Estimates, from a fitted model

Each compound, then its ML-estimated static dielectric constant
BaNa3AsH6O8, 7.6
RbDyCdO3, 14.2
Ba2Co2Te2Sb2O13, 12.6
MnMoWO6 (P2_12_12), 18.0
CsDyO2, 15.6
RbYbP2O7, 7.7
BiF7Pt (P2_1), 8.8
BaTi4Ni3O12, 38.7
Cs2NaSn2I7, 19.8
Ba3YNb3O12 (R-3m), 41.7
KAgMoO4, 7.7
BaZrP2O8 (C2/m), 12.4
Na4CrInO5, 9.9
Ca0.8Sr0.2WO4, 10.4
Ba2PrTaO6, 40.3
RbSmDy4S8, 15.5